Rough figures, taken from calculations and perturbed at random

approximate HSE06 predicts that the F_i-H_i complex in monoclinic HfO2 (remark: F_i–H_i can rearrange into a lower defect; F_i can rearrange into a lower defect) has a binding energy (attraction positive) for F_i(-1) + H_i(+1) → F_i–H_i(0) of 0.95 eV.